Estimates from a network trained on simulations for materials that may not exist (not calculations):

compound	space group	method	remark	result
C₂H₇MnO₈P	P2₁/c, No. 14	ML-r2SCAN+U	-	hole mass 24.7 m_e
Sc(0001)/MoSe₂ monolayer	-	ML-r2SCAN+rVV10 with HSE06 band edges	this method failed a lab check	electron barrier 0.71 eV